# A fitted model's guesses for known or invented materials

With ML-r2SCAN+rVV10, we obtain for MoB₂(101̄4) with a Re(0001) overlayer (remark: this method failed a lab check) a work of separation (WoS) of 4.45 J m⁻². With ML-r2SCAN+rVV10, we obtain for CoSi₂(111) with an Al(111) overlayer (remark: this method failed a lab check) a work of separation (WoS) of 2.47 J m⁻². Calculations on corundum-structured In₂O₃(011̄2) with a Sc(0001) overlayer with ML-r2SCAN+rVV10 (remark: this method failed a lab check) yield a work of separation (WoS) of 4.56 J m⁻². With ML-r2SCAN+rVV10, we obtain for YOF(0001) with a Cu(001) overlayer (remark: this method failed a lab check) a work of separation (WoS) of 0.48 J m⁻². Calculations on MgF₂(100) with a V(110) overlayer with ML-r2SCAN+rVV10 (remark: this method failed a lab check) yield a work of separation (WoS) of 0.80 J m⁻². With ML-r2SCAN+rVV10, we obtain for Li₃PO₄(110) with a Li(110) overlayer (remark: this method failed a lab check) a work of separation (WoS) of 0.51 J m⁻². Calculations on Rh(001) on Mo2B(101) (CuAl2 structure) with ML-r2SCAN+rVV10 (remark: this method failed a lab check) yield a work of separation (WoS) of 5.49 J m⁻². Calculations on V₂C(111) with a Ba(110) overlayer with ML-r2SCAN+rVV10 (remark: this method failed a lab check) yield a work of separation (WoS) of 1.85 J m⁻². Calculations on LaB₆(111) with a TiN(001) overlayer with ML-r2SCAN+rVV10 (remark: this method failed a lab check) yield a work of separation (WoS) of 1.20 J m⁻². With ML-r2SCAN+rVV10, we obtain for C49-structured TiSi₂(010) with a Na(110) overlayer (remark: this method failed a lab check) a work of separation (WoS) of 1.13 J m⁻². With ML-r2SCAN+rVV10, we obtain for Cu₂O(111) with a Ti(0001) overlayer (remark: this method failed a lab check) a work of separation (WoS) of 4.95 J m⁻². Calculations on Ti(0001) on HfN(110) (rock salt structure) with ML-r2SCAN+rVV10 (remark: this method failed a lab check) yield a work of separation (WoS) of 4.57 J m⁻². With ML-r2SCAN+rVV10, we obtain for Sr(001) on Al2O3(01−12) (corundum structure) (remark: this method failed a lab check) a work of separation (WoS) of 1.15 J m⁻². With ML-r2SCAN+rVV10, we obtain for Al(001) on V-ended V2AlC(0001) (211 MAX structure) (remark: this method failed a lab check) a work of separation (WoS) of 4.24 J m⁻². With ML-r2SCAN+rVV10, we obtain for Sn-terminated Zr₂SnC(0001) with a Co(0001) overlayer (remark: this method failed a lab check) a work of separation (WoS) of 3.08 J m⁻². With ML-r2SCAN+rVV10, we obtain for Au(111) on Ga-ended Ti2GaC(0001) (211 MAX structure) (remark: this method failed a lab check) a work of separation (WoS) of 2.54 J m⁻². With ML-r2SCAN+rVV10, we obtain for MoB(112) with a Na(110) overlayer (remark: this method failed a lab check) a work of separation (WoS) of 1.43 J m⁻². With ML-r2SCAN+rVV10, we obtain for Zn(0001) on CaF2(111) (fluorite structure) (remark: this method failed a lab check) a work of separation (WoS) of 0.33 J m⁻². Calculations on Ti-terminated Ti₅Si₃(101̄1) with a Pt(111) overlayer with ML-r2SCAN+rVV10 (remark: this method failed a lab check) yield a work of separation (WoS) of 5.29 J m⁻². Calculations on Ir(111) on MoSi2(101) (molybdenum disilicide structure) with ML-r2SCAN+rVV10 (remark: this method failed a lab check) yield a work of separation (WoS) of 4.66 J m⁻². With ML-r2SCAN+rVV10, we obtain for Al-terminated Ta₂AlC(0001) with a Cu(001) overlayer (remark: this method failed a lab check) a work of separation (WoS) of 3.73 J m⁻². With ML-r2SCAN+rVV10, we obtain for CuPd(110) on B-ended Ta2B(001) (CuAl2 structure) (remark: this method failed a lab check) a work of separation (WoS) of 4.17 J m⁻². With ML-r2SCAN+rVV10, we obtain for VB(111) with a K(110) overlayer (remark: this method failed a lab check) a work of separation (WoS) of 1.16 J m⁻². Calculations on IrO₂(100) with a Fe(110) overlayer with ML-r2SCAN+rVV10 (remark: this method failed a lab check) yield a work of separation (WoS) of 4.12 J m⁻². Calculations on Ca-terminated CaSnO₃(010) with a Cu₃Au(111) overlayer with ML-r2SCAN+rVV10 (remark: this method failed a lab check) yield a work of separation (WoS) of 0.93 J m⁻². Calculations on Fe(110) on Si3N4(0001) (α-silicon nitride structure) with ML-r2SCAN+rVV10 (remark: this method failed a lab check) yield a work of separation (WoS) of 2.85 J m⁻². With ML-r2SCAN+rVV10, we obtain for C54-structured TiSi₂(001) with a Tl(0001) overlayer (remark: this method failed a lab check) a work of separation (WoS) of 1.23 J m⁻². Calculations on B-terminated Mo₂B(001) with an Al(111) overlayer with ML-r2SCAN+rVV10 (remark: this method failed a lab check) yield a work of separation (WoS) of 3.16 J m⁻². With ML-r2SCAN+rVV10, we obtain for N-terminated ε-TaN-structured TaN(112̄1) with a Li(110) overlayer (remark: this method failed a lab check) a work of separation (WoS) of 2.40 J m⁻². With ML-r2SCAN+rVV10, we obtain for BaWO₄(001) with a Cu₃Au(111) overlayer (remark: this method failed a lab check) a work of separation (WoS) of 0.54 J m⁻². With ML-r2SCAN+rVV10, we obtain for Cu3Au(111) on Li2SiO3(100) (lithium metasilicate structure) (remark: this method failed a lab check) a work of separation (WoS) of 0.51 J m⁻². With ML-r2SCAN+rVV10, we obtain for NaTaO₃(001) with a Cr(110) overlayer (remark: this method failed a lab check) a work of separation (WoS) of 1.94 J m⁻².